Inset: In3Hg10; ML-estimated formation enthalpy = -0.14 eV/atom.